Compound, Theory, Remark, Result
two-layer MgCl2 slab, ML-r2SCAN+rVV10, this method failed a lab check, interlayer separation energy 0.168 J m⁻²
cubic TmTl (100)/SiO2 (100) (I-42d), ML-r2SCAN+rVV10 with HSE06 band edges, this method failed a lab check; 4f levels left out, electron Schottky barrier 2.07 eV